Estimates, from a fitted model

Each compound, then its ML-estimated highest phonon frequency [meV]
NaLa(MoO4)2: 112
CaZnCl₄: 39.2
K₂AgBiCl₆: 34.7
Zr5C3: 71.5
Cu₃Te₃P₄Pt₂O₂₄: 146
Y₀.₀₄Er₀.₉₆Si₁.₆₇: 48.5
CsCdCClO₃: 181
Gd3ScN4: 58.4